Crystal; Symmetry; Theory; Universal anisotropy index A^U
Ni4Zn; I4/m; ML-r2SCAN; 1.35
CuAu6Ga; I4/mmm; ML-r2SCAN; 1.56
C2H6K3O8As; P-1; ML-r2SCAN+rVV10; 1.08
SbRh2In9; I4_1/amd; ML-r2SCAN; 0.30
Ca2Co4ZnSn3; R3m; ML-r2SCAN; 0.76
Ta4BaIr5; P4/mmm; ML-r2SCAN; 0.62
Zr3Al; Pm-3m; ML-r2SCAN; 0.42
Ba2ScTiGa6; R-3m; ML-r2SCAN; 0.61